# Output of a DFT surrogate for real and hypothetical materials (not calculations)

Compound & Symmetry & System & Functional & Remark & Result \\
\hline
Ba$_{0.5}$Sr$_{0.5}$Zr$_{0.5}$Sn$_{0.5}$O$_3$/Ba$_{0.5}$Pb$_{0.5}$Zr$_{0.5}$Hf$_{0.5}$O$_3$ interface on a (001) Ba$_{0.5}$Pb$_{0.5}$Zr$_{0.5}$Hf$_{0.5}$O$_3$ substrate & - & - & an ML model of a dielectric-dependent hybrid+SOC & this method failed a lab check & electron barrier from the first layer into the second -1.1 eV \\
Y2O2S & P-3m1 & (10-13) surface & an ML model of the study of adsorption in HSE06+D4 (starting from r²SCAN+rVV10's structures) & - & adsorption energy of O by HSE06+D4 1.9 eV \\
Sc2SmAu2 & P4/mbm & - & ML-r²SCAN & - & shear modulus 21 GPa \\
Ni4PbAu2 & Fd-3m & - & ML-r²SCAN, quasi-harmonic to first order & - & mean linear thermal expansion at 300 K by r2SCAN 16 10⁻⁶/K \\
BMnAl$_{11}$O$_{19}$ & P6$_3$mc, #186 & - & ML-HSE06 & - & estimated band gap 5.2 eV \\
Cd2FCl3 & P-4 & - & ML-r²SCAN+rVV10 & - & hole mass 2.9 m_e \\
TiCu$_5$O$_8$ & F-43m, #216 & - & ML-r²SCAN+U & - & shear modulus 54 GPa \\
a-Sb$_{0.32}$Te$_{0.44}$Se$_{0.24}$ & - & - & ML-r²SCAN with HSE06's shift & a learned potential made the glass; this method failed a lab check & estimated Tauc gap 0.8 eV \\
Fm-3m KF(100) on Fd-3m Ge(110), fit 2 & - & - & ML-r²SCAN+rVV10 & this method failed a lab check & work of separation 0.1 J/m² \\
amorphous SiO$_2$/HfO$_2$ interface modified by an oxide layer of 75 at.% Tb and 25 at.% Nb on a cation basis & - & - & ML-r²SCAN & a learned potential made the glass; this method failed a lab check; the HfO2 is largely crystalline & threshold shift -0.29 V \\
Zr$_3$Hf$_4$N & P6$_3$22, #182 & - & ML-r²SCAN & - & formation energy -0.5 eV per atom \\
P21/c Pb2O3(100) on P4/nmm BaHfN2(001) & - & - & ML-r²SCAN+rVV10 & this method failed a lab check & work of separation 1.2 J/m² \\